a-In₀.₆₄Ge₀.₂₁Ga₀.₁₅O₁.₆₀₅ by ML-DFT-r2SCAN (remark: a learned potential made the glass) -> DC dielectric constant 13.9
amorphous lanthanum silicon strontium oxynitride (Si/(La+Si+Sr) = 0.38, Sr/(La+Si+Sr) = 0.18, N/(N+O) = 0.15) by ML-DFT-r2SCAN (remark: a learned potential made the glass) -> E_form -3.07 eV/atom
Sr₂ThRu₆ (C2/c, monoclinic) by ML-DFT-r2SCAN -> G 31.1 GPa
Nb5Pd4Si4 (I4/m), (101) surface by ML-DFT-r2SCAN -> surface energy per unit area 2.24 J m⁻²
FeScTaO₅ (Cc, monoclinic) by ML-r2SCAN+U -> enthalpy of formation -3.02 eV/atom
a-Si₀.₄₅La₀.₄₁Mg₀.₁₄O₁.₆₅₅ by ML-DFT-r2SCAN (remark: a learned potential made the glass) -> predicted Eg (with band tails) 4.50 eV
Zn₄Sb₂O₉ (P3̄c1, trigonal) by ML-r2SCAN, quasi-harmonic to first order -> r²SCAN orientation-averaged coefficient of linear thermal expansion at 300 K 9.1 ppm/K
La4YTa6In5Mo12W9 (P42/mmc), (111) surface by ML-RPBE -> DFT (RPBE) adsorption energy for H* -0.84 eV
SrGa₂TiO₆ (C2/c, monoclinic) by ML-DFT-r2SCAN -> G 35.9 GPa
CuPdAlGaTe₄ (I4̄, tetragonal) by ML-DFT-HSE06 -> enthalpy of formation -0.44 eV/atom
germanium dioxide (Pca2₁, orthorhombic), H at an interstitial site (Hᵢ) by ML-r2SCAN with HSE06 band edges (remark: further charges may be stable) -> (0/+) level relative to the valence band maximum 4.33 eV
C₉H₁₅N₃O₆S (1 1 0) surface (P1̄, triclinic), from the bulk band edges by ML-DFT-r2SCAN -> E_vac − E_VBM 5.99 eV
Hf2Ni2InSb (I-42d) by ML-DFT-r2SCAN -> enthalpy of formation -0.64 eV/atom
Na₃Cd₂SbO₆ (Fddd, orthorhombic) by ML-DFT-r2SCAN -> enthalpy of formation -1.65 eV/atom
Sr₂Mg₂Cu₆Au₉ (R3̄m, rhombohedral) by ML-DFT-PBEsol -> electron-phonon resistivity at 300 K 13.1 μΩ cm
a-Nb₀.₅₆Al₀.₃₂Hf₀.₁₂O₂.₁₂ by ML-DFT-r2SCAN (remark: a learned potential made the glass) -> DC dielectric constant 16.6